Properties predicted by machine learning (not calculations):

At the ML-r2SCAN+rVV10 and r2SCAN level, Co2AsP3 (space group P21) shows a wavenumber of the highest-lying longitudinal polar phonon of 467 cm⁻¹.
At the ML-r2SCAN and PBEsol+U level, YCrS₃ (space group Pnma, no. 62) shows a wavenumber of the highest-lying longitudinal polar phonon of 379 cm⁻¹.
At the ML-r2SCAN+rVV10 and HSE06 level, BeMnGa₄S₈ (space group P-4, no. 81) shows a wavenumber of the highest-lying longitudinal polar phonon of 519 cm⁻¹.
According to ML-r²SCAN, TiTeO₄ (space group P2₁/c, no. 14) has a wavenumber of the highest-lying longitudinal polar phonon of 835 cm⁻¹.